Estimated by a model fitted to DFT

surrogate r²SCAN+rVV10 predicts that Fm-3m Pd(111) on P63/mmc BaAgSb(10-10) (remark: this method failed a lab check: work of separation) has a work of separation (WoS) of 1.9 J m⁻². surrogate r²SCAN+rVV10 gives a film of L12 ScRh3(110) on tetragonal FePt(100) a work of separation (WoS) of 5.85 J m⁻². surrogate r²SCAN+rVV10 predicts that a film of CuAu-I-type MnPt(001) on orthorhombic AuSn4(010) has a work of separation (WoS) of 2.43 J m⁻². surrogate r²SCAN+rVV10 gives I-43d Y2C3(100) on P4/mmm BaNb4O6(001) a work of separation (WoS) of 1.96 J m⁻². surrogate r²SCAN+rVV10 predicts that Fm-3m Yb(111) on R-3m Ge4As2Te7(0001) (remark: this method failed a lab check: work of separation) has a work of separation (WoS) of 1.42 J m⁻². surrogate r²SCAN+rVV10 predicts that a film of cubic LiZn(100) on cubic RhSi(100) has a work of separation (WoS) of 2.24 J m⁻². surrogate r²SCAN+rVV10 gives a film of B2 HoHg(111) on rhombohedral Ni3C(01-12) a work of separation (WoS) of 3.66 J m⁻². surrogate r²SCAN+rVV10 predicts that P42/mnm MoO2(001) on Pnma Mg2SiO4(010) (remark: this method failed a lab check: work of separation) has a work of separation (WoS) of 2.13 J m⁻². surrogate r²SCAN+rVV10 predicts that a film of face-centered cubic Au(100) on rhombohedral PtTe(0001) has a work of separation (WoS) of 1.22 J m⁻². surrogate r²SCAN+rVV10 gives AgMg(110) deposited on Fe2P-type Pd2Si(0001) (remark: this method has passed no lab check, and failed one on pairs that react) an interfacial cleavage energy of 2.4 J m⁻². surrogate r²SCAN+rVV10 predicts that a film of cubic InP(100) on tetragonal ZnSiAs2(101) has a work of separation (WoS) of 1.12 J m⁻². surrogate r²SCAN+rVV10 gives a film of cubic ZnS(111)B on trigonal SrMg2As2(0001) a work of separation (WoS) of 1.21 J m⁻².